CaAlGaS4 (space group I-4); ML-DFT (r2SCAN); optical dielectric constant 4.43
Ag9HgPdF11 (space group Cm); ML-DFT (r2SCAN); optical dielectric constant 4.97
EuSc2Au2SeO9F (space group C2/m); ML-r2SCAN and HSE06; optical dielectric constant 4.23
TaMoO4 (space group Cmmm); ML-r2SCANh; optical dielectric constant 5.83